Machine-learning estimates, not calculations

garnet Y3Al5O12, tungsten hopping between interstitial positions, q=+2; estimated r²SCAN; migration barrier: 1.33 eV
SiC in F-43m, Mg migration by the interstitial mechanism, 3C, charge +2; estimated r²SCAN; migration barrier: 2.53 eV
WS2 in P63/mmc, Sn migration by the interstitial mechanism, bulk 2H, charge +1; ML-estimated r²SCAN; migration barrier: 1.27 eV
Ge (germanium), niobium hopping between interstitial positions, q=-1; ML-r²SCAN; migration barrier: 1.42 eV
ZnSe in F-43m, Si migration by the vacancy mechanism, zinc-blende, on Se's site, paired with a vacancy of Se, charge 0; ML-estimated r²SCAN; migration barrier: 1.78 eV
NiSi in Pnma, Ca migration by the vacancy mechanism, orthorhombic, on Si's site, paired with a vacancy of Si; ML-estimated r²SCAN; migration barrier: 2.07 eV
Al2O3 in C2/m, Ru migration by the interstitial mechanism, θ-phase, charge +2; surrogate r²SCAN; migration barrier: 1.35 eV
α-quartz germanium oxide, oxygen-vacancy-assisted migration of oxygen-site tellurium, q=+2; ML-estimated r²SCAN; migration barrier: 3.12 eV
bixbyite yttrium(III) oxide, manganese hopping between interstitial positions, q=+4; ML-estimated r²SCAN; migration barrier: 1.62 eV
GaP (gallium(III) phosphide), phosphorus-vacancy-assisted migration of phosphorus-site arsenic, q=+1; ML-estimated HSE; migration barrier: 2.87 eV
β-silicon nitride, silver hopping between interstitial positions, q=+2; estimated r²SCAN; migration barrier: 0.2 eV
CdTe (cadmium telluride), tellurium-vacancy-assisted migration of tellurium-site selenium, q=+2; estimated r²SCAN; migration barrier: 1.21 eV
rutile stannic oxide, tin-vacancy-assisted migration of tin-site germanium, q=-4; estimated r²SCAN; migration barrier: 2.31 eV
TiN (titanium mononitride), nitrogen-vacancy-assisted migration of nitrogen-site tin; ML-estimated r²SCAN; migration barrier: 4.01 eV
tetragonal strontium titanium oxide, fluorine hopping between interstitial positions, q=+1; ML-estimated HSE; migration barrier: 2.33 eV
anatase titania, oxygen-vacancy-assisted migration of oxygen-site selenium, q=0; ML-estimated r²SCAN; migration barrier: 2.85 eV
monoclinic zirconium oxide, tellurium hopping between interstitial positions, q=+2; estimated r²SCAN; migration barrier: 2.38 eV
WSe2 in P63/mmc, Re migration by the interstitial mechanism, bulk 2H, charge +1; estimated r²SCAN; migration barrier: 1.49 eV
rock-salt titanium monocarbide, titanium-vacancy-assisted migration of titanium-site lutetium; estimated r²SCAN; migration barrier: 5.2 eV
rhombohedral lithium tantalate, iron hopping between interstitial positions, q=0; ML-HSE; migration barrier: 0.87 eV
rhombohedral yttrium oxyfluoride, palladium hopping between interstitial positions, q=+2; ML-HSE; migration barrier: 2.01 eV
MgO (magnesia), nickel hopping between interstitial positions, q=+1; surrogate HSE; migration barrier: 0.43 eV
rock-salt zirconium mononitride, zirconium-vacancy-assisted migration of zirconium-site sulfur; ML-estimated r²SCAN; migration barrier: 3.34 eV
zinc-blende ZnS, platinum hopping between interstitial positions, q=+1; ML-HSE; migration barrier: 0.42 eV